Surrogate-model predictions

According to estimated DFT (r2SCAN), Ca migration by the interstitial mechanism in HfZrO4 [Pc] (ordered ferroelectric, charge +2) has a migration barrier of 2.11 eV.
According to estimated DFT (r2SCAN), vacancy-assisted diffusion of substitutional Ga on Zr sites in tetragonal zirconia (q = -5) has a migration barrier of 2.6 eV.
At the ML-predicted hybrid DFT (HSE06) level, interstitial Se (Se_i) diffusion in rhombohedral lanthanum aluminate (q = +2) shows a migration barrier of 1.48 eV.
At the ML-predicted DFT (r2SCAN) level, interstitial Cr (Cr_i) diffusion in tetragonal tin monoxide (q = +1) shows a migration barrier of 0.64 eV.
According to ML-DFT (r2SCAN), interstitial B (B_i) diffusion in α-quartz germanium dioxide (q = +1) has a migration barrier of 1.48 eV.
According to ML-estimated DFT (r2SCAN), interstitial W (W_i) diffusion in polar orthorhombic hafnium oxide (q = +3) has a migration barrier of 2.97 eV.
According to estimated DFT (r2SCAN), interstitial S (S_i) diffusion in magnesium oxide (MgO) (q = -2) has a migration barrier of 1.6 eV.
According to ML-estimated DFT (r2SCAN), vacancy-assisted diffusion of substitutional O on C sites in 3C-silicon carbide (q = 0) has a migration barrier of 3.91 eV.
At the ML-estimated DFT (r2SCAN) level, interstitial Se (Se_i) diffusion in hexagonal lanthanum oxide (q = -2) shows a migration barrier of 1 eV.
According to estimated DFT (r2SCAN), vacancy-assisted diffusion of substitutional Sr on B sites in zincblende boron arsenide (q = +2) has a migration barrier of 3.5 eV.
According to ML-predicted DFT (r2SCAN), interstitial Ge (Ge_i) diffusion in orthorhombic yttrium fluoride (q = +4) has a migration barrier of 1.92 eV.
At the ML-hybrid DFT (HSE06) level, interstitial Pd (Pd_i) diffusion in zinc oxide (ZnO) (q = +2) shows a migration barrier of 1.04 eV.
According to ML-DFT (r2SCAN), interstitial Pd (Pd_i) diffusion in rhombohedral yttrium oxyfluoride (q = +2) has a migration barrier of 2.05 eV.
At the ML-DFT (r2SCAN) level, interstitial S (S_i) diffusion in diamond-cubic carbon (q = +1) shows a migration barrier of 2.33 eV.
At the ML-estimated hybrid DFT (HSE06) level, B migration by the interstitial mechanism in SiO2 [P3221] (α-quartz, charge 0) shows a migration barrier of 2.08 eV.
At the ML-estimated DFT (r2SCAN) level, vacancy-assisted diffusion of substitutional vanadium on C sites in rocksalt titanium carbide shows a migration barrier of 4.59 eV.
At the ML-estimated hybrid DFT (HSE06) level, interstitial P (P_i) diffusion in zinc selenide (ZnSe) (q = +1) shows a migration barrier of 0.86 eV.
According to ML-estimated DFT (r2SCAN), interstitial F (F_i) diffusion in bixbyite scandium oxide (q = -1) has a migration barrier of 1.78 eV.
According to estimated hybrid DFT (HSE06), interstitial H (H_i) diffusion in zinc telluride (ZnTe) (q = -1) has a migration barrier of 0.87 eV.
At the estimated hybrid DFT (HSE06) level, interstitial Fe (Fe_i) diffusion in cuprite cuprous oxide (q = +2) shows a migration barrier of 0.57 eV.
According to ML-estimated DFT (r2SCAN), vacancy-assisted diffusion of substitutional C on O sites in zircon-type ZrSiO4 (q = 0) has a migration barrier of 2.25 eV.
According to ML-predicted DFT (r2SCAN), Sn migration by the interstitial mechanism in In2O3 [Ia-3] (bixbyite, charge +2) has a migration barrier of 1.41 eV.
At the ML-predicted hybrid DFT (HSE06) level, interstitial Pd (Pd_i) diffusion in gallium nitride (GaN) (q = +1) shows a migration barrier of 0.68 eV.
At the surrogate hybrid DFT (HSE06) level, interstitial Al (Al_i) diffusion in ordered zincblende SiGe (q = -1) shows a migration barrier of 1.15 eV.